Estimates, from a fitted model

# ML-estimated compression modulus [GPa]; ML-estimated atomic volume [Å³/atom]
Co2.76Sc0.24O4: 220 9.23
SbC4: 69 12.86
Ca2PbReO6: 90 13.96
SrTa6H7N11: 140 10.21
Al0.2Si0.8H0.016O1.972: 70 13.77
EuPd3B0.304As0.016: 130 16.87
Cd3Ni2HgTe2S4: 54 23.3
NbCr2IO8: 120 11.97
Na3GdF6: 49 13.92
ReO12: 12 15.42
CuIF: 31 20.8
Si6CoSe2: 90 17.62
SrAl2S4: 42 23.3
RbZnICl2: 13 32.8
K2PdO3: 54 16.02
SrMn: 24 31.8
KYbCd2Ga4S10: 41 23.2
Bi2Ag: 56 27.0
LaN0.2C1.8 (I4/mmm): 90 16.67
GaP9O18: 29 13.85
BeSnSb2: 55 27.3
Nb3O8: 120 14.04
Cr2ScN: 170 12.18
MnAsPd0.1Rh0.9: 120 15.07